Surrogate-model predictions

* wurtzite BeO, C replacing an O atom next to Cl in place of one O atom: ML-predicted HSE06 binding energy (attraction positive) for C_O(+3) + Cl_O(+1) → C_O–Cl_O(+4) -1.18 eV
* bixbyite In2O3, Sn_In-Cl_i pair: estimated HSE06 binding energy (positive if they attract) (between neutral defects) -0.45 eV
* silicon, complex of an extra Be atom between lattice sites and Ge at a site normally held by Si at nearest-neighbour separation: ML-HSE06 binding energy (positive if they attract) (between neutral defects) 0.09 eV
* beta-Si3N4 (P63/m), first-neighbour pair formed by the V_Si defect and substitutional Te on the N site: estimated HSE06 pair binding energy at total charge +2 7.07 eV
* monoclinic ZrO2 (P21/c), one I atom in place of a host O atom and P on the O sublattice on neighbouring sites: estimated HSE06 (remark: shallow levels aren't counted) transition level below conduction band (+2/0) 2.61 eV
* wurtzite AlN, substitutional Fe on the Al sublattice paired with a missing N atom: ML-predicted HSE06 reaction energy gain for Fe_Al(0) + v_N(+3) → Fe_Al–v_N(+3) 0.33 eV
* In0.5Ga0.5As, with In and Ga in alternate (001) planes (the real alloy is mostly random), Ag_Ga-Zr_Ga pair: surrogate HSE06 E_B (neutral) 0.82 eV
* 4H-SiC, nearest-neighbor pair of the carbon vacancy and indium in place of one carbon atom: surrogate HSE06 (remark: shallow levels aren't counted) position of the +1/0 level above the VBM 1.92 eV
* diamond, +1 state of interstitially diffusing Ag: ML-HSE06 migration barrier 3.97 eV
* cubic Y2O3, defect pair of vanadium in an interstitial position and a tellurium atom occupying an oxygen lattice site: ML-HSE06 hybrid DFT complex binding energy ((Te_{O}–vanadium_{i}) (q = -2) from Te_{O} (q = -1) + vanadium_{i} (q = -1), energy cost of separating the pair) 0.7 eV
* α-quartz SiO2, Te substituting for O immediately neighbouring the C-on-O substitution: surrogate HSE06 binding energy (positive if they attract) (C_O(0) + Te_O(+1) → C_O–Te_O(+1)) 2.78 eV
* wurtzite GaN, Cd_Ga-O_i complex: ML-estimated HSE06 (remark: shallow levels aren't counted) energy of the -1/-3 transition above the valence band top 3.01 eV
* monoclinic HfO2 (P21/c), Y_Hf-Fe_i complex: ML-predicted HSE06 (remark: shallow levels aren't counted) ε(-1/-2) referenced to the valence band edge 5.59 eV
* theta-Al2O3, Li at an interstitial site and a single C atom replacing O side by side: estimated HSE06 binding energy of the complex formed via C_O(0) + Li_i(+1) → C_O–Li_i(+1) 0.2 eV
* beta-Ga2O3 (C2/m), single Y atom replacing Ga in the first coordination shell of N substituting for O: surrogate HSE06 binding energy (positive if they attract) (N_O(0) + Y_Ga(0) → N_O–Y_Ga(0)) -0.44 eV
* HfZrO4 (Pc), Na_Zr substitution next to a Hf atom at an interstitial site, an ordered alloy: estimated HSE06 energy released by the reaction Na_Zr(-3) + Hf_i(+4) → Na_Zr–Hf_i(+1) 3.29 eV
* cubic Sc2O3 (Ia-3), Fe on Sc's site next to Mg on Sc's site: ML-HSE06 binding energy for Fe_Sc(+1) + Mg_Sc(-1) → Fe_Sc–Mg_Sc(0) 0.44 eV
* GaSb, Si on the Ga site paired with a Ga vacancy carrying total charge -2, zinc-blende: surrogate HSE06 migration enthalpy 1.93 eV
* Ge, complex formed by interstitial vanadium and interstitial vanadium: surrogate hybrid DFT (HSE06) binding energy (positive if they attract) (between neutral defects) 1.3 eV
* rutile TiO2, La on Ti's site next to Sr on Ti's site: estimated HSE06 (remark: shallow levels aren't counted) ε(+1/0) above the valence band maximum 0.49 eV
* LaAlO3 (R-3c), S_i^+2, rhombohedral: ML-predicted r2SCAN energy barrier for diffusion (excluding formation) 1.68 eV
* tetragonal SrTiO3 (I4/mcm), K_Sr substitution paired with a Re atom occupying a Ti site: ML-HSE06 (remark: shallow levels aren't counted) +2/+1 thermodynamic level (from VBM) 2.11 eV
* A-La2O3, one Fe atom in place of a host La atom in the first coordination shell of a single Cu interstitial: ML-predicted HSE06 binding energy when E_F lies at the conduction band's bottom 0.57 eV
* quartz-type GeO2, Ga on Ge's site next to interstitial Na: ML-predicted HSE06 association energy for Ga_Ge(-1) + Na_i(-1) → Ga_Ge–Na_i(-2) 0.14 eV